At the ML-HSE06 level, the (10-10) face of AuI (gold(I) iodide) (space group P-3m1) (from the bulk band edges) shows an electron affinity (EA) of 3.61 eV.